# Approximate values from a learned model for possibly hypothetical materials

At the ML-r²SCAN+U shifted to the HSE06 gap level, TiFe9Si2O16 [P-1] shows an onset of direct absorption at 1 per μm of 1.7 eV.
At the ML-r²SCAN+rVV10 level, Sr3Zn2P4 [C2/m] shows a magnetic moment of 0.00 μB per atom.